Surrogate-model predictions

Q: What does ML-HSE06 give for the first-neighbour pair formed by a single F atom replacing N and As occupying one N site in wurtzite GaN?
A: The binding energy of the complex formed via As_N(0) + F_N(+2) → As_N–F_N(+2) is 0.21 eV.

Task: estimate the surrogate HSE06 result for C on Hf's site next to interstitial Li in baddeleyite-type HfO2.
Answer: neutral binding energy 2.8 eV

Q: What does surrogate HSE06 give for a Cr_i interstitial beside tin on the aluminum site in α-Al2O3 [R-3c]?
A: The binding energy (positive if they attract) (Sn_Al(-1) + Cr_i(0) → Sn_Al–Cr_i(-1)) is 0.95 eV.

Task: estimate the ML-HSE06 result for the 1NN complex of F substituting for O with one Na atom in place of a host Ga atom in β-Ga2O3 [C2/m].
Answer: binding energy in the neutral charge state 4.35 eV

Q: What does ML-predicted HSE06 give for Pt on Si's site next to interstitial Mn in silicon?
A: The binding energy of the pair in charge state -1 is 1.46 eV.